Estimates for ideal, clean interfaces

Crystal	Method	Remark	Work of separation [J/m²]
cubic C(111) covered by rhombohedral NiS(11-20)	ML-predicted r2SCAN+rVV10	this method failed a lab check: work of separation	3.03
trigonal TiS2(0001) covered by cubic TiC(100)	ML-predicted r2SCAN+rVV10	this method failed a lab check: work of separation	0.78
film of Fe(110) on Na2O(110)	ML-predicted r2SCAN+rVV10	this method failed a lab check: a work of adhesion's change between two substrates	1.43
trigonal BaMg2As2(0001) covered by hexagonal Ti(10-11)	ML-predicted r2SCAN+rVV10	this method failed a lab check: work of separation	1.83